Estimates from a network trained on simulations for known or invented materials:

Calculations on Ba migration by the vacancy mechanism in BaAu2Ge2 (I4/mmm) (path: the easiest) with ML-r2SCAN on a learned potential's paths yield an activation energy for migration of 2.4 eV. Calculations on vacancy-mediated lutetium self-diffusion in LuPS4 (I4_1/amd, no. 141) (ion charge: 3, path: the easiest) with ML-r2SCAN on a learned potential's paths yield an activation energy for migration of 1.5 eV. Calculations on vacancy-mediated yttrium self-diffusion in Ga3Y5 (Cmmm, no. 65) (path: the easiest) with ML-r2SCAN on a learned potential's paths yield an activation energy for migration of 0.6 eV. Calculations on Al migration by the interstitial mechanism in AlGaP2 (P-4m2) (charge: 3, path: the easiest) with ML-HSE06 on a learned potential's paths yield an activation energy for migration of 1.3 eV. With ML-r2SCAN on a learned potential's paths, we obtain for vacancy-mediated oxygen self-diffusion in double perovskite Ba2MoO6Zn (ion charge: -2, path: the easiest) an activation energy for migration of 1.0 eV. With ML-HSE06 on a learned potential's paths, we obtain for vacancy-mediated strontium self-diffusion in GeOSe2Sr (P2_12_12_1, no. 19) (ion charge: 2, path: the easiest) an activation energy for migration of 0.8 eV. With ML-HSE06 on a learned potential's paths, we obtain for vacancy-mediated lithium self-diffusion in GaHg2LiS4 (C2, no. 5) (ion charge: 1, path: the easiest) an activation energy for migration of 0.9 eV. Calculations on vacancy-mediated oxygen self-diffusion in O5Sc3 (C2/m, no. 12) (ion charge: 3, path: the easiest) with ML-HSE06 on a learned potential's paths yield an activation energy for migration of 0.7 eV. With ML-r2SCAN on a learned potential's paths, we obtain for silicon diffusing interstitially in Ba3Si4Te (Pnma, no. 62) (ion charge: 1, path: the easiest) an activation energy for migration of 0.7 eV. With ML-r2SCAN on a learned potential's paths, we obtain for vacancy-mediated oxygen self-diffusion in Al3LuO6 (Pbca, no. 61) (ion charge: -2, path: the easiest) an activation energy for migration of 0.9 eV. Calculations on vacancy-mediated lanthanum self-diffusion in Cd2La4O25Ru2Ti6 (P6_3/m, no. 176) (ion charge: 2, path: the easiest) with ML-HSE06 on a learned potential's paths yield an activation energy for migration of 2.7 eV. With ML-r2SCAN+U on a learned potential's paths, we obtain for vacancy-mediated oxygen self-diffusion in CeGd3Mn4O14 (Pm, no. 6) (ion charge: -2, path: the easiest) an activation energy for migration of 0.7 eV. Calculations on Ag migration by the interstitial mechanism in Ag2CdGeSe4 (Pmn21) (charge: 1, path: the easiest) with ML-r2SCAN on a learned potential's paths yield an activation energy for migration of 0.2 eV. With ML-HSE06 on a learned potential's paths, we obtain for vacancy-mediated gallium self-diffusion in CrGaO3 (Imma, no. 74) (ion charge: 3, path: the easiest) an activation energy for migration of 1.3 eV. Calculations on vacancy-mediated cobalt self-diffusion in Co2InTi (Pmma, no. 51) (path: the easiest) with ML-r2SCAN on a learned potential's paths yield an activation energy for migration of 1.4 eV. With ML-r2SCAN on a learned potential's paths, we obtain for sulfur diffusing interstitially in BiS3Sc (R3c, no. 161) (path: the easiest) an activation energy for migration of 0.4 eV.